# Neural-network predictions for known or invented materials (not first-principles results)

Q: What does ML-r2SCAN+rVV10 with HSE06 band edges give for cubic BaS(100) with a face-centered cubic Pt(110) overlayer (remark: this method failed a lab check)?
A: The barrier height Φ_Bn is 0.95 eV.

Q: What does ML-r2SCAN give for a neutral Se vacancy in Al2TeSe6 [P42/mnm] (Se-rich)?
A: The defect formation enthalpy ΔH_f is 0.68 eV.

Task: estimate the ML-r2SCAN result for hexagonal Au6YbGe2 [P6/mmm].
Answer: heat of formation -0.23 eV atom⁻¹

Task: estimate the ML-r2SCAN result for the (130) surface of YLa2N4 [Cmcm].
Answer: r²SCAN adsorption energy of O -0.76 eV